A machine-learned model estimated all of the following values to approximate the stated functional; they are not calculations or measurements. Some random noise has been added.

For a zinc–vacancy defect pair (ZnBe–VBe) in wurtzite beryllium oxide (#186), the ML-predicted DFT-HSE06 binding energy (positive if they attract) (between neutral defects) is 1.1 eV.
Here the pairwise binding energy for an adsorbed titanium atom as a nearest neighbour of the As_Mo substitutional defect in single-layer MoSe2 (remark: all defects neutral) is given by ML-predicted DFT-HSE06 as 4.26 eV.
The E_bind for neutral pair from neutral constituents (energy released on pairing) for the complex formed by an iron substitutional on zirconium and a phosphorus substitutional on zirconium in monoclinic ZrO2, according to ML-predicted DFT-HSE06, is about 5.1 eV.
As for interstitial Ag next to interstitial Au in zinc-blende GaAs (F-43m), the E<sub>bind</sub> (neutral pair from neutral constituents, positive if bound) with ML-predicted DFT-HSE06 comes out at 1.6 eV.
